## V2K2SiSe7 (Cmc2_1)
ML-r2SCAN+rVV10 results
mean lattice thermal conductivity with one isotope of each element at 300 K by the Boltzmann equation in r2SCAN: 0.69 W/(m K)

## Ba2AgGa4Sn3 (P-4m2)
ML-r²SCAN results
plasma frequency: 3.82 eV

## NiMoO4·H2O (C2/c)
ML-r2SCAN+U results
hole mass: 3.3 m_e

## amorphous Zn69Si31 oxide
ML-r2SCAN+rVV10 results
remark: a learned potential made the glass
formation energy: -2.13 eV/atom

## Cd5Te4Se (R3m)
ML-HSE06 results
predicted band gap: 1.24 eV

## hexagonal Nb3Te4(10-10) on top of tetragonal TeO2(100)
ML-r2SCAN+rVV10 results
remark: this method failed a lab check
work of separation: 1.57 J/m²

## Zn2Sr2O2SeS (P3m1), substitutional aluminum impurity at the zinc site (Al_Zn), under the most favorable growth conditions for the defect
ML-r2SCAN with HSE06 band edges results
remark: further charges may be stable
formation energy with Fermi level in mid gap: 2.19 eV

## distrontium cerium oxide (I4/mmm, No. 139), Fe substitutional on Ce
an ML model of the study of a defect (r2SCAN, against HSE06's band edges) results
remark: further charges may be stable
defect's formation energy in mid-gap, under the growth that favours it: 1.41 eV

## PbMo2O11Se2 (Cmc2_1)
ML-r²SCAN results
predicted band gap: 2.55 eV

## glassy (SiO2)0.81(Sc2O3)0.19
ML-r²SCAN results
remark: a learned potential made the glass
formation energy: -3.12 eV/atom

## glassy Ge36Si35Te29 (at.%)
ML-r2SCAN+rVV10 results
remark: a learned potential made the glass
formation energy: 0.13 eV/atom

## film of LaSr on a-HfSiO4
ML-r²SCAN results
remark: a learned potential made the glass; this method failed a lab check
effective work function: 3.62 eV

## rock-salt KF(100)/tetragonal SrHCl(001)
ML-r2SCAN+rVV10 with HSE06 band edges results
valence offset (film less substrate): -1.60 eV

## Ca2In on SiGe(110)
ML-r2SCAN with HSE06 band edges results
remark: this method failed a lab check
electron barrier: 0.67 eV

## Al2ZnSrS5 (C2/m), migration of the aluminum vacancy, ion charge: 1, path: the easiest
ML-HSE06 on a learned potential's paths results
migration barrier: 0.93 eV

## glassy Sb8Te59Se33 (at.%)
ML-r2SCAN+rVV10 results
remark: a learned potential made the glass
Young's modulus: 18.3 GPa

## BL CoS
ML-r2SCAN+rVV10 results
remark: this method failed a lab check
work of separation: 0.412 J/m²

## glassy Ca0.45Si0.28Al0.27O1.05N0.25
ML-r²SCAN results
remark: a learned potential made the glass
static dielectric constant: 10.4

## TiGa4O8 (C2/m), temperature: 300
ML-r²SCAN results
mean lattice thermal conductivity with one isotope of each element at 300 K by the Boltzmann equation in r2SCAN: 9.5 W/(m K)

## I4/mmm Sr2ZnN2(001) on P63/mmc LaSeF(0001)
ML-r2SCAN+rVV10 with HSE06 band edges results
valence offset (film less substrate): 1.29 eV

## GeBrF (Pna21)
ML-DD-r2SCANH with spin-orbit coupling results
predicted band gap: 5.27 eV

## glassy Ge27Si23Te12Se38 (at.%)
ML-r2SCAN+rVV10 results
remark: a learned potential made the glass
formation energy: -0.13 eV/atom

## tetragonal SnF4(001)/cubic PbTiO3(100)
ML-r2SCAN+rVV10 with HSE06 band edges results
valence offset (film less substrate): -5.12 eV

## Y2SiI2 (P1)
ML-HSE06 results
predicted band gap: 0.40 eV

## glassy Co36Si64 (at.%)
ML-r²SCAN results
remark: a learned potential made the glass; the modulus is about 15% above a fully relaxed glass's
Young's modulus: 159 GPa

## ZnxCd1−xSe (x = 0.5)/ZnSe interface grown on InP(001)
ML-HSE06 + spin-orbit coupling results
remark: this method failed a lab check
electron barrier from the first layer into the second: 0.39 eV

## K3FeF6 (Fm-3m)
ML-HSE06 results
electronic permittivity: 1.97

## KTaO3/NaSbO3 on SrTiO3(001)
an ML model of a dielectric-dependent hybrid + spin-orbit coupling results
remark: this method failed a lab check
electron barrier from the first layer into the second: -1.04 eV

## V3Sr7C6N3 (P2_13)
ML-r²SCAN results
electron effective mass: 3.6 m_e

## BaAs4Pd3S7 (I-42d)
ML-r²SCAN results
predicted band gap: 1.21 eV

## RaTiSeO6 (P-1)
ML-r²SCAN results
hole mass: 3.5 m_e

## Ti2MgBa2O7 (I4/mmm)
ML-r2SCAN+U results
shear modulus: 75 GPa